Compound; Space group; Case; Method; Remark; Formation energy with Fermi level in mid gap [eV]
Cu2HfSe3; C2/m; Cu vacancy, in the growth that favours it most; ML-r²SCAN with HSE06 band edges; further charges may be stable; -0.09